Output of a DFT surrogate for known or invented materials (not simulated directly)

compound, space group, theory, result
Cu₃Hf₂Nb₂O₁₂, I4̄2m, ML-r²SCAN+U, predicted E_g^dir 1.99 eV
Cr2Hg6Te3Se3S4, P4mm, ML-r²SCAN+rVV10, elastic constant C12 27 GPa
PtAu₆Rh, I4/mmm, ML-r²SCAN, reflectance (λ = 550 nm) 61.9 %
Hf₃Mn₂Au, P4/mmm, ML-r²SCAN, elastic constant C33 158 GPa